However they are worded, all statements below give machine-learned estimates of the named method's results, not calculations or measurements. Some random noise has been added.

The estimated r2SCAN data give the work of separation for WSi2 (001) covered first with 12.7 B atoms per square nanometre and then with Sn (100) (remark: not checked against measurements) as 0.7 J/m^2.
Modelling ZrC (001) covered first with 13.2 atoms of F per square nanometre and then with Tl (0001) (remark: this method has passed no lab check, and failed one on pairs that react) with estimated r²SCAN+rVV10, one finds that the work of separation after relaxation is 1.2 J/m^2.
The estimated r2SCAN result for the impurity-modified work of separation of the Au (001)/VN (110) stack with 7.0 atoms/nm² of B between the layers (remark: not checked against measurements) is 1.87 J/m^2.
The relaxed interfacial work of separation obtained with estimated r2SCAN for Re (0001)/tetragonal zirconia-structured HfO2 (101) with 11.1 atoms/nm² of Cl between film and substrate (remark: not checked against measurements) is 0.45 J/m^2.
This section concerns Al3Sc (111) bonded to B-terminated HfB2 (0001) with an amount of F equivalent to 0.94 ML in between (remark: not checked against measurements), whose work of separation after relaxation in estimated r2SCAN is 1.4 J/m^2.
When the Al (111)/ZrSi (210) interface with 1/3 ML of S (remark: not checked against measurements) is treated with estimated r2SCAN, the interfacial work of separation (both surfaces relaxed, impurity retained by the one that binds it more strongly) is about 0.9 J/m^2.
If estimated r2SCAN is used for a film of Tl (0001) on O-terminated PtCoO2 (0001) with 4.5 atoms/nm² of O at the interface (remark: not checked against measurements), the resulting work of separation after relaxation is 1.4 J/m^2.
Checked the estimated r²SCAN+rVV10 work of separation (relaxed, with the impurity staying on whichever surface gives the lower energy) for CoSi2 (110) covered first with C at 1.14 monolayer coverage and then with Sb (0001) (remark: this method has passed no lab check, and failed one on pairs that react) and got 0.3 J/m^2.
Within the estimated r2SCAN approximation, the relaxed work of separation (cost per unit area of detaching the film, with the impurity on the more favourable face) for Ga (010) on BeO (11-20) with O at 5.9 atoms per nm² trapped beneath the film (remark: not checked against measurements) takes the value 1.04 J/m^2.
Estimated r²SCAN+rVV10 predicts the work of separation after relaxation for Ir (111) on tetragonal zirconia-structured HfO2 (101) with 11.1 atoms/nm² of B where the two meet (remark: this method failed a lab check: a work of adhesion's change between two substrates) to be about 3.0 J/m^2.
When an interface holding 0.38 ML of P between RuAl (110) and Re-terminated ReB2 (0001) (remark: this method has passed no lab check, and failed one on pairs that react) is treated with estimated r²SCAN+rVV10, the interfacial work of separation is about 3.0 J/m^2.
In estimated r2SCAN, the impurity-modified work of separation associated with Ni (111) in contact with rutile-structured TiO2 (101) across an interface containing 8.0 atoms of Zr per square nanometre (remark: not checked against measurements) is 2.82 J/m^2.
If estimated r²SCAN+rVV10 is used for α-cristobalite-structured SiO2 (111) coated with Rh (111), with B at a coverage of 1/2 ML at the boundary (remark: this method failed a lab check: a work of adhesion's change between two substrates), the resulting relaxed separation energy per unit area is 1.40 J/m^2.
At the estimated r²SCAN+rVV10 level, the relaxed adhesion energy (work per area to split the interface, minimized over which surface keeps the impurity) for LiYF4 (101) covered first with 6.6e14 N atoms per square centimetre and then with Nb (110) (remark: this method failed a lab check: a work of adhesion's change between two substrates) is 0.8 J/m^2.
When Ir (001) bonded to baddeleyite-structured ZrO2 (-111) with O at a dose of 9.0e14 cm^-2 in between (remark: not checked against measurements) is treated with estimated r2SCAN, the work of separation after relaxation is 0.6 J/m^2.
Estimated relaxed work of separation for TiN (001) bonded to CoSi (001) with an amount of O equivalent to 0.28 ML in between (remark: not checked against measurements) (estimated r2SCAN): 0.9 J/m^2.
For an interface holding Al at a coverage of 1.54 ML between Tl (0001) and Pd2Si (0001) (remark: this method has passed no lab check, and failed one on pairs that react), the estimated r²SCAN+rVV10 relaxed interfacial work of separation is 1.08 J/m^2.
